Estimated by a model fitted to DFT

* CuZn (110) on top of SnO (001): surrogate r²SCAN+rVV10 (remark: this method failed a lab check: a work of adhesion's change between two substrates) work of separation 0.81 J/m²
* Fd-3m LaRu2(100) on P21/c ZnAs2(100): surrogate r²SCAN+rVV10 (remark: this method failed a lab check: work of separation) work of separation 2.71 J/m²
* ZrIr₃ (100)/Ta₂GaC (0001) interface: surrogate r²SCAN+rVV10 work of separation 6.92 J/m²
* Be (0001) on top of α-cristobalite-structured SiO₂ (111): surrogate r²SCAN+rVV10 (remark: this method failed a lab check: a work of adhesion's change between two substrates) work of separation 0.52 J/m²
* Im-3m W(100) on Pnma TiSi(001): surrogate r²SCAN+rVV10 work of separation 4.92 J/m²
* P63/mcm Y5Si3(0001) on P-3m1 La2O2Se(0001): surrogate r²SCAN+rVV10 (remark: this method failed a lab check: work of separation) work of separation 1.36 J/m²
* Ta₄AlC₃ (0001)/Sc₂O₂S (0001) interface: surrogate r²SCAN+rVV10 (remark: this method failed a lab check: work of separation) work of separation 1.6 J/m²
* ScNi₂ (111)/BaPd (010) interface: surrogate r²SCAN+rVV10 work of separation 1.77 J/m²